| Compound | Space group | Functional | Electron band mass [m₀] |
|---|---|---|---|
| BaBi2Cr2O7 | I4/mmm, #139 | ML-r²SCAN+U | 0.53 |
| Tl2CdGeTe4 | I-42m, #121 | ML-r²SCAN+rVV10 | 0.32 |
| Sr2ZnO2BrCl | I4mm, #107 | ML-DFT (r2SCAN) | 0.39 |
| VF5 | Pnma, #62 | ML-r²SCAN+rVV10 | 12.8 |
| RhPTe | P21/c | ML-DFT (r2SCAN) | 0.61 |
| B3C2N5 | P3m1, #156 | ML-r²SCAN+rVV10 | 0.66 |
| SrPbLa2Ga2O8 | P21, #4 | ML-DFT (r2SCAN) | 1.44 |
| RbLiZrTe3 | P21/m, #11 | ML-r²SCAN+rVV10 | 0.79 |
| Y(OH)2Br | P21/m, #11 | ML-r²SCAN+rVV10 | 1.12 |
| Sr3Th2O7 | I4/mmm, #139 | ML-r²SCAN, without spin-orbit coupling, over all directions | 0.57 |
| Rb2KCl3 | R-3 | ML-r²SCAN+rVV10 | 0.45 |
| Cu3TiV3O8 | C2/m, #12 | ML-r²SCAN+U | 2.58 |
| C19H13ClSe2 | P21 | ML-r²SCAN+rVV10 | 5.0 |
| K4BeP14 | P1, #1 | ML-r²SCAN+rVV10 | 1.92 |
| BaSnS3 | Cmcm, #63 | ML-r²SCAN+rVV10 | 0.249 |
| K2Li2P2O6·2H2O | P21/c, #14 | ML-DFT (r2SCAN) | 0.72 |
| Cs2RbLa2PuS6 | P21/m, #11 | ML-r²SCAN+rVV10 | 13.9 |
| PbSO3F4 | P213, #198 | ML-DFT (r2SCAN) | 1.15 |
| NaRa4Sb3O12 | Im-3m | ML-DFT (r2SCAN) | 0.34 |
| Ba3MnAs2O9 | C2/c, #15 | ML-r²SCAN+U | 0.47 |
| Cs6Cd3Br6Cl4F2 | I4/mmm, #139 | ML-r²SCAN+rVV10 | 0.47 |
| Sr10In6Si13N30 | P1, #1 | ML-DFT (r2SCAN) | 0.49 |
| AgScTe2 | P-421m, #113 | ML-HSE06 with spin-orbit coupling where it matters, over all directions | 0.70 |
| Sc2(TeO3)2(TeO4) | P21/c, #14 | ML-r²SCAN+rVV10, without spin-orbit coupling, over all directions | 1.99 |
| Lu2NiO4 | Fd-3m, #227 | ML-r²SCAN+U | 1.70 |
| CuBAs2OF8 | P1, #1 | ML-DFT (r2SCAN) | 3.1 |
| RbBi4Cu3W8O32 | P-1, #2 | ML-DFT (r2SCAN) | 2.9 |
| Fr2KMoCl6 | C2 | ML-r²SCAN+U+rVV10 | 2.57 |
| Zn2PaN3 | C2/m, #12 | ML-DFT (r2SCAN) | 2.31 |
| Mg5ThN5 | C2/m | ML-DFT (r2SCAN) | 0.39 |
| Sr2CrTaS6 | P21/c, #14 | ML-DFT (r2SCAN) | 0.50 |
| LaOH | F-43m | ML-DFT (r2SCAN) | 1.09 |